{"formula": "LiSiO(OH)3", "sg": "Pc", "xc": "ML-r2SCAN", "ε_∞ (r2SCAN)": 2.31}
{"formula": "Ba3Y4MnTe10", "sg": "R-3m, no. 166", "xc": "ML-HSE06", "high-frequency dielectric constant": 7.11}
{"formula": "SrSi6TeS16", "sg": "Fmm2, no. 42", "xc": "ML-HSE06", "high-frequency dielectric constant": 4.60}
{"formula": "Mg3(AsO4)2", "sg": "Im-3, no. 204", "xc": "ML-r2SCAN", "high-frequency dielectric constant": 2.92}
{"formula": "CeGdCu2O2Se2", "sg": "P4mm, no. 99", "xc": "ML-HSE06", "high-frequency dielectric constant": 6.16}
{"formula": "BaCdSe2", "sg": "C2, no. 5", "xc": "ML-r2SCAN", "ε_∞ (r2SCAN)": 5.87}
{"formula": "Ge4SnS6", "sg": "Cc, no. 9", "xc": "ML-r2SCAN", "ε_∞ (r2SCAN)": 7.85}
{"formula": "Rb2Bi2(SO3)3F2", "sg": "Cm, no. 8", "xc": "ML-HSE06", "high-frequency dielectric constant": 3.17}
{"formula": "K3NaNp2Te6", "sg": "C2/m, no. 12", "xc": "ML-r2SCAN", "ε_∞ (r2SCAN)": 6.38}
{"formula": "NaCrSi2O6", "sg": "C2/c", "xc": "ML-r2SCAN+U and HSE06", "high-frequency dielectric constant": 3.05}
{"formula": "ordered Sc0.5In0.5N", "sg": "R32, no. 155", "xc": "ML-r2SCAN", "high-frequency dielectric constant": 7.53}
{"formula": "Co2F5", "sg": "Cc, no. 9", "xc": "ML-HSE06", "high-frequency dielectric constant": 2.85}